Learned estimates of DFT results for materials that may not exist (not calculations):

* Zn2SnZrAs4 (I-4): ML-r²SCAN static dielectric constant ε0 15.8
* tin tungstate (SnWO4) (C2/c): ML-r2SCAN+rVV10 formation enthalpy -2.01 eV atom⁻¹